Q: What does ML-r²SCAN+rVV10 shifted to the HSE06 gap give for Sr11Te6Pb2O9 in C2/m?
A: The photon energy hν at the 1 per micron onset of direct absorption is 1.8 eV.

Q: What does ML-r²SCAN shifted to the HSE06 gap give for RbHgAsO4 in P-1?
A: The photon energy hν at the 1 per micron onset of direct absorption is 3.9 eV.

Q: What does ML-r²SCAN shifted to the HSE06 gap give for FrCs₂F₇ in #12?
A: The photon energy hν at the 1 per micron onset of direct absorption is 3.6 eV.

Task: estimate the ML-r²SCAN+rVV10 shifted to the HSE06 gap result for Cs₂Na₃Ca₃Br₁₁ in #107.
Answer: photon energy hν at the 1 per micron onset of direct absorption 5.7 eV

Q: What does ML-r²SCAN shifted to the HSE06 gap give for Ho₄GaScS₉ in #41?
A: The photon energy hν at the 1 per micron onset of direct absorption is 3.2 eV.

Q: What does ML-r²SCAN+rVV10 shifted to the HSE06 gap give for Rb₅CsCl₆ in #12?
A: The photon energy hν at the 1 per micron onset of direct absorption is 6.4 eV.

Q: What does ML-r²SCAN shifted to the HSE06 gap give for K4MgZnH8 in P-1?
A: The photon energy hν at the 1 per micron onset of direct absorption is 4.9 eV.

Task: estimate the ML-r²SCAN+rVV10 shifted to the HSE06 gap result for (O₂)LaF₆ in #2.
Answer: photon energy hν at the 1 per micron onset of direct absorption 2.3 eV

Q: What does ML-r²SCAN shifted to the HSE06 gap give for BaHfSe2S in Pnma?
A: The photon energy hν at the 1 per micron onset of direct absorption is 1.7 eV.

Task: estimate the ML-r²SCAN+rVV10 shifted to the HSE06 gap result for Nb₃SI₇ in #216.
Answer: photon energy hν at the 1 per micron onset of direct absorption 1.3 eV

Task: estimate the ML-r²SCAN shifted to the HSE06 gap result for Cu₄ZrS₄ in #121.
Answer: photon energy hν at the 1 per micron onset of direct absorption 2.9 eV

Q: What does ML-r²SCAN+U shifted to the HSE06 gap give for MnSb₄O₁₂ in #1?
A: The photon energy hν at the 1 per micron onset of direct absorption is 3.3 eV.